Surrogate-model predictions

| formula | method | work of separation W_sep [J m-2] |
|---|---|---|
| Cmce FeSi2(201) on I41/amd ScVO4(110) | surrogate r2SCAN+rVV10 | 1.14 |